Ca2AlBiSb (No. 11) by ML-r2SCAN+rVV10 => B/G 2.02
Ba2SrFe2 (No. 127) by ML-DFT-r2SCAN => B/G 1.94
HfPd2 (No. 87) by ML-DFT-r2SCAN => B/G 4.24
CaPtGa2Al (No. 44) by ML-DFT-r2SCAN => B/G 2.50
Ti4N2PS (P-6m2) by ML-DFT-r2SCAN => B/G 1.47
EuNi3C (No. 221) by ML-DFT-r2SCAN => B/G 2.78
Sc5Pt6Ru (Immm) by ML-DFT-r2SCAN => B/G 2.98
Ti4Al3 (No. 12) by ML-DFT-r2SCAN => B/G 1.60
Ba4GaON3 (Pbca) by ML-DFT-r2SCAN => B/G 2.38
CuP2O6 (P-1) by ML-DFT-r2SCAN => B/G 1.38
SrTiCuGa2 (No. 129) by ML-DFT-r2SCAN => B/G 1.81
Al2B6Ru3W7 (R-3m) by ML-DFT-r2SCAN => B/G 1.80
Y2Pt2Ga (Immm) by ML-DFT-r2SCAN => B/G 2.91
ErIrSn5 (No. 123) by ML-DFT-r2SCAN => B/G 3.62
PaHfC2 (No. 62) by ML-DFT-r2SCAN => B/G 1.64
NbVO4 (I41md) by ML-r2SCAN+U => B/G 2.29